Properties predicted by machine learning

When monoclinic Ti13V (space group No. 12) is calculated with ML-DFT (r2SCAN), the modulus of rigidity (G) is 45.2 GPa.